Estimates for ideal, clean interfaces

Within ML-predicted r2SCAN+rVV10, P6422 TaSi2(10-11) on I4/mmm In(110) is found to have a work of separation of 1.7 J/m^2.